| formula | space group | case | theory | remark | result |
|---|---|---|---|---|---|
| In₀.₆₈₇₅Ga₀.₃₁₂₅As–In₀.₆₂₅Al₀.₃₇₅As heterointerface grown on AlAs₀.₃₇₅Sb₀.₆₂₅(001) | - | - | ML-HSE06 + SOC | this method failed a lab check | electron barrier from the first layer into the second 0.46 eV |
| SnIn₇Mg₁₆Ag₈PSe₃₁ (001) surface | Cm, no. 8 | - | ML-r²SCAN | - | surface energy 0.47 J/m² |
| amorphous SiO2/HfO2 with an oxide layer of 75% Te and 25% Nb | - | - | ML-r²SCAN | a learned potential made the glass; this method failed a lab check; the HfO2 is largely crystalline | threshold shift -0.803 V |
| Ta₃La–a-ZrO₂ interface | - | - | ML-r²SCAN | a learned potential made the glass; this method failed a lab check | effective work function 3.58 eV |
| YB₁₂/Si(111) interface | - | - | ML-r²SCAN | - | interface energy 1.40 J/m² |
| amorphous Ti42Al17Se41 | - | - | ML-r²SCAN with HSE06's shift | a learned potential made the glass; this method failed a lab check | predicted Tauc gap 2.39 eV |
| In₀.₃₇₅Ga₀.₆₂₅As–GaAs heterointerface grown on Si₀.₅₃₁₂₅Ge₀.₄₆₈₇₅(110) | - | - | ML-HSE06 + SOC | this method failed a lab check | electron barrier from the first layer into the second 0.33 eV |
| BiCa₃N | Pm3̄m, no. 221 | Hᵢ | ML-DD-RSH-CAM | further charges may be stable | transition level above valence band (+1/0) 0.98 eV |
| LiSi₂GeN₄ | P2₁, no. 4 | - | ML-r²SCAN+rVV10 | - | mean electron effective mass 1.07 electron masses |
| Au₂ZnNi₅ | Pbam, no. 55 | - | ML-r²SCAN | - | plasma frequency 4.52 eV |
| In3Ga3Se4S2 | R3 | - | ML-r²SCAN+rVV10 | - | mean electron effective mass 0.220 electron masses |
| AlSrBa₂As₃ | C2/m, no. 12 | - | ML-HSE | - | predicted band gap 1.31 eV |
| TaNi₂Te₃ bilayer | - | - | ML-r²SCAN+rVV10 | this method failed a lab check | work of separation 0.354 J/m² |
| largely disordered AgRe–a-HfO₂ interface, with 4.5 interfacial O atoms per nm² | - | - | ML-r²SCAN | a learned potential made the glass | unrelaxed work of separation 2.27 J/m² |
| RuTl₂I₆ | I4/mmm, no. 139 | - | ML-r²SCAN+rVV10 | - | hole mass 1.73 m_e |
| IrSr₂K | R3̄m, no. 166 | - | ML-r²SCAN | - | bulk modulus 13.0 GPa |
| AlSiAs₃ | Pnma, no. 62 | - | ML-r²SCAN | - | electronic permittivity by r2SCAN 14.3 |
| Ag(100)–single-layer Sb₂Te₃ interface | - | - | ML-r²SCAN+rVV10 | - | unrelaxed work of separation 0.85 J/m² |
| In₆YSbS₈ | P2₁/m, no. 11 | V(S) | ML-r²SCAN with HSE06 band edges | further charges may be stable | transition level above valence band (0/-1) 0.92 eV |
| Ti6Sb2P | P-62m | - | ML-r²SCAN | - | bulk modulus 132 GPa |
| ScNdO₃ | P6₃/mmc, no. 194 | - | ML-r²SCAN | - | shear modulus 69 GPa |
| Ni₁₁Ta₄₉Si₁₂ | P422, no. 89 | neutral V(Ta), Ta-rich | ML-r²SCAN | - | formation energy 0.51 eV |
| Y₄Pb₃F₁₈ | I4̄3m, no. 217 | - | ML-r²SCAN | - | formation energy -3.73 eV per atom |
| amorphous Hf76La19Al5 oxynitride with 43% N | - | - | ML-r²SCAN+rVV10 | a learned potential made the glass | Young's modulus 137 GPa |
| C₈H₁₂HgN₂S₂ | Pnma, no. 62 | - | ML-HSE | - | predicted band gap 3.93 eV |
| In₀.₃₇₅Al₀.₁₂₅Ga₀.₅P–In₀.₂₅Al₀.₆₂₅Ga₀.₁₂₅As₀.₇₅P₀.₂₅ heterointerface grown on GaAs(001) | - | - | ML-HSE06 + SOC | this method failed a lab check | hole barrier from the first layer into the second -0.14 eV |
| Rh₃Ta₂Mg | P4/mmm, no. 123 | - | ML-r²SCAN | - | predicted band gap 0.00 eV |
| Rh₃Re–a-ZrO₂ interface | - | - | ML-r²SCAN | a learned potential made the glass; this method failed a lab check | effective work function 4.57 eV |
| NaTaO₃–NaSbO₃ heterointerface grown on AgNbO₃(001) | - | - | an ML model of a dielectric-dependent hybrid + SOC | this method failed a lab check | electron barrier from the first layer into the second -1.60 eV |
| Ba₀.₅Sr₀.₅HfO₃–Sr₀.₅Pb₀.₅HfO₃ heterointerface grown on K₀.₅Na₀.₅Nb₀.₅Sb₀.₅O₃(001) | - | - | an ML model of a dielectric-dependent hybrid + SOC | this method failed a lab check | electron barrier from the first layer into the second -0.80 eV |
| In₀.₁₂₅Al₀.₇₅Ga₀.₁₂₅N–In₀.₁₂₅Ga₀.₈₇₅N heterointerface grown on AlN(0001) | - | - | ML-HSE06 + SOC | this method failed a lab check | hole barrier from the first layer into the second -0.62 eV |
| Ba2Mg2As2O | P63/mmc | - | ML-r²SCAN and r²SCAN+rVV10 | - | static dielectric constant 16.1 |